Values estimated by a neural network (not calculations).

Pnma Ni2Si(100) on R-3m Sb2Te3(0001) by ML-r2SCAN+rVV10 with HSE06 band edges (remark: this method failed a lab check) => φBp 0.3 eV
trigonal Ti₂O(011̄1) contact on rhombohedral Sb₂Te₃(0001) by ML-r2SCAN+rVV10 with HSE06 band edges (remark: this method failed a lab check) => φBp 0.4 eV
cubic AuZn(100) contact on zircon-type ZrSiO₄(110) by ML-r2SCAN+rVV10 with HSE06 band edges (remark: this method failed a lab check) => φBp 5.2 eV
tetragonal NbP(103) contact on rhombohedral Ga₂O₃(0001) by ML-r2SCAN+rVV10 with HSE06 band edges (remark: this method failed a lab check) => φBp 3.3 eV
MAX-phase Ti₂AlN(0001) contact on orthorhombic PtO₂(110) by ML-r2SCAN+rVV10 with HSE06 band edges (remark: this method failed a lab check) => φBp 1.1 eV
tetragonal TaO₂(100) contact on zircon-type TbPO₄(110) by ML-r2SCAN+rVV10 with HSE06 band edges (remark: this method failed a lab check; 4f levels left out) => φBp 5.0 eV
hexagonal Sr(0001) contact on orthorhombic Si₂CN₄(100) by ML-r2SCAN+rVV10 with HSE06 band edges (remark: this method failed a lab check) => φBp 3.7 eV
α-Ga(111) contact on cubic CaO(100) by ML-r2SCAN+rVV10 with HSE06 band edges (remark: this method failed a lab check) => φBp 3.5 eV
tetragonal NbAs(103) contact on trigonal CaCd₂As₂(0001) by ML-r2SCAN+rVV10 with HSE06 band edges (remark: this method failed a lab check) => φBp 0.2 eV
hexagonal MgB₂(0001) contact on tetragonal BiOI(001) by ML-r2SCAN+rVV10 with HSE06 band edges (remark: this method failed a lab check) => φBp 2.3 eV
cubic RhSi(100) contact on hexagonal BeO(101̄0) by ML-r2SCAN+rVV10 with HSE06 band edges (remark: this method failed a lab check) => φBp 4.7 eV
TaN(101̄0) [P6̄m2] contact on hexagonal CdS(112̄0), fit 2 by ML-r2SCAN+rVV10 with HSE06 band edges (remark: this method failed a lab check) => φBp 1.3 eV
hexagonal ScB₂(0001) contact on monoclinic ScAl₃N₄(010) [wurtzite (11-20)] by ML-r2SCAN+rVV10 with HSE06 band edges (remark: this method failed a lab check) => φBp 3.2 eV
monoclinic CuAl(001) contact on cubic AlSb(100) by ML-r2SCAN+rVV10 with HSE06 band edges (remark: this method failed a lab check) => φBp 0.5 eV
cubic TiN(100) contact on monoclinic Ba₂ZnO₃(001), fit 2 by ML-r2SCAN+rVV10 with HSE06 band edges (remark: this method failed a lab check) => φBp 3.8 eV
Pnma Co2Si(100) on P-43m Cu3VS4(110) by ML-r2SCAN+rVV10 with HSE06 band edges (remark: this method failed a lab check) => φBp 1.2 eV
hexagonal NbSe₂(0001) contact on rhombohedral InGaZnO₄(112̄0) by ML-r2SCAN+rVV10 with HSE06 band edges (remark: this method failed a lab check) => φBp 1.1 eV
C2/m NbAs2(001) on Cmc21 Y3GaO6(110) by ML-r2SCAN+rVV10 with HSE06 band edges (remark: this method failed a lab check) => φBp 3.9 eV
delafossite PtCoO₂(0001) contact on monoclinic HfZrO₄(102) [ferroelectric hafnia (210)] by ML-r2SCAN+rVV10 with HSE06 band edges (remark: this method failed a lab check) => φBp 3.4 eV
cubic ZrMo₂(111) contact on cubic SnTe(111) by ML-r2SCAN+rVV10 with HSE06 band edges (remark: this method failed a lab check) => φBp 0.0 eV
fcc Au(100) contact on orthorhombic Ta₃N₅(001) by ML-r2SCAN+rVV10 with HSE06 band edges (remark: this method failed a lab check) => φBp 1.3 eV
hcp Os(101̄0) contact on perovskite SrBiO₃(010) by ML-r2SCAN+rVV10 with HSE06 band edges (remark: this method failed a lab check) => φBp 1.0 eV
C49 ZrSi₂(021) contact on triclinic In₄Sn₃O₁₂(001) by ML-r2SCAN+rVV10 with HSE06 band edges (remark: this method failed a lab check) => φBp 3.4 eV
P6/mmm TiB2(10-12) on F-43m GaN(100), fit 2 by ML-r2SCAN+rVV10 with HSE06 band edges (remark: this method failed a lab check) => φBp 2.0 eV
Pnnm NiSb2(010) on Pc Ag2ZnSiS4(010) by ML-r2SCAN+rVV10 with HSE06 band edges (remark: this method failed a lab check) => φBp 1.5 eV
orthorhombic Ag₃Sn(001) contact on cubic CdS(110) by ML-r2SCAN+rVV10 with HSE06 band edges (remark: this method failed a lab check) => φBp 1.7 eV
monoclinic Ni₃Sn₄(001) contact on cubic AlAs(110) by ML-r2SCAN+rVV10 with HSE06 band edges (remark: this method failed a lab check) => φBp 1.0 eV
hexagonal Mg(0001) contact on trigonal Tm₂O₂S(0001) by ML-r2SCAN+rVV10 with HSE06 band edges (remark: this method failed a lab check; 4f levels left out) => φBp 3.3 eV
rhombohedral Ni₃Se₂(101̄1) contact on orthorhombic SrCaGe(001) by ML-r2SCAN+rVV10 with HSE06 band edges (remark: this method failed a lab check) => φBp 0.0 eV
P213 CoSi(110) on Cm B4C(010) by ML-r2SCAN+rVV10 with HSE06 band edges (remark: this method failed a lab check) => φBp 1.5 eV
Pm-3m ThRh3(110) on Cmc21 HfGeTe4(010) by ML-r2SCAN+rVV10 with HSE06 band edges (remark: this method failed a lab check) => φBp 0.3 eV
delafossite PtCoO₂(011̄2) contact on monoclinic Pb₂O₃(101̄) by ML-r2SCAN+rVV10 with HSE06 band edges (remark: this method failed a lab check) => φBp 1.5 eV